Surrogate-model predictions

Compound  Space group  System  Method  Remark  Result
alpha-aluminum oxide  R-3c, #167  nearest-neighbor Be_i–Cr_i pair  estimated hybrid DFT (HSE06)  -  binding energy Eb (energy cost of separating the pair) for (Be_i-Cr_i)[0] from Be_i[0] + Cr_i[0] 1.12 eV
zinc-blende ZnS  F-43m  As on Zn's site next to interstitial Fe  estimated hybrid DFT (HSE06)  shallow levels aren't counted  (+1/+2) charge transition level above the VBM 1.26 eV
silicon-I  -  nearest-neighbor F_i–Si_i pair  ML-estimated hybrid DFT (HSE06)  -  binding energy Eb (energy cost of separating the pair) for neutral pair from neutral constituents 2.1 eV
rutile germania  P42/mnm, #136  nearest-neighbor As_Ge–Mn_Ge pair  surrogate hybrid DFT (HSE06)  -  binding energy Eb (energy cost of separating the pair) for EF at the CBM 0.44 eV
zinc-blende gallium arsenide  -  nearest-neighbor F_As–Va_As pair  ML-predicted hybrid DFT (HSE06)  -  binding energy Eb (energy cost of separating the pair) for EF at the VBM -0.01 eV
ZrSiO4 (zirconium silicate)  I41/amd, #141  nearest-neighbor In_Si–Y_Zr pair  estimated hybrid DFT (HSE06)  shallow levels aren't counted  (-1/0) charge transition level above the VBM 0.61 eV
wurtzite GaN  P63mc  Y on Ga's site next to Zn on Ga's site  ML-hybrid DFT (HSE06)  -  binding energy Eb (energy cost of separating the pair) for (Y_Ga-Zn_Ga)[-1] from Y_Ga[0] + Zn_Ga[-1] 0.05 eV
C  Fd-3m  Au on C's site next to Bi on C's site  estimated hybrid DFT (HSE06)  -  binding energy Eb (energy cost of separating the pair) for (Au_C-Bi_C)[+1] from Au_C[0] + Bi_C[+1] 3.03 eV
beta-Si3N4  P63/m  S on N's site next to Zr on Si's site  ML-estimated hybrid DFT (HSE06)  -  binding energy Eb (energy cost of separating the pair) for (S_N-Zr_Si)[-3] from S_N[-1] + Zr_Si[-2] 0.37 eV
ZrO2  P21/c  vanadium migration by the interstitial mechanism, monoclinic, charge +2  estimated hybrid DFT (HSE06)  -  migration barrier 2.76 eV
zinc-blende aluminum arsenide  F-43m, #216  diffusion of interstitial bromine, +1 charge state  surrogate DFT (r2SCAN)  -  migration barrier 1.31 eV
c-boron nitride  -  nearest-neighbor C_B–Ca_B pair  ML-predicted hybrid DFT (HSE06)  -  binding energy Eb (energy cost of separating the pair) for neutral pair from neutral constituents 5.45 eV